Estimates for ideal, clean interfaces

## tetragonal AgGaS₂(103)/orthorhombic BaTiO₃(010)
ML-r²SCAN+rVV10 results
work of separation: 0.57 J/m²

## Fm-3m Ag(111) on P4/mbm RbAlF4(001)
ML-r²SCAN+rVV10 results
remark: this method failed a lab check: work of separation
work of separation: 0.16 J/m²

## I4/mmm In(110) on Pm-3m SrMnO3(100)
ML-r²SCAN+rVV10 results
remark: this method failed a lab check: work of separation
work of separation: 1.73 J/m²

## hexagonal Ru(101̄1)/monoclinic Ir₄Si₅(001)
ML-r²SCAN+rVV10 results
work of separation: 4.24 J/m²